Approximate values from a learned model for real and hypothetical materials.

With ML-r²SCAN, we obtain for SrZn<sub>3</sub>(CO<sub>3</sub>)<sub>4</sub> (R32) an ε(0) of 11.1. Calculations on La2MgNb2Cu2O11 (P-1) with ML-PBEsol+U yield an ε(0) of 30.5.